Surrogate-model predictions

[estimated HSE06] wurtzite AlN (space group P63mc), As_N-Nb_Al complex (remark: shallow levels aren't counted): +1/0 level relative to the VBM = 3.78 eV
[ML-HSE06] hexagonal La2O3 (space group P-3m1), Na atom at an interstitial site beside substitutional La on the O sublattice (remark: shallow levels aren't counted): ε(+6/+4) above the valence band maximum = 2.3 eV